compound & space group & functional & conduction-electron spin splitting [meV] \\
\hline
Ag$_5$Ta$_2$La$_3$Ba$_3$S$_{15}$ & P2$_1$/c, #14 & ML-r2SCAN + SOC & 0 \\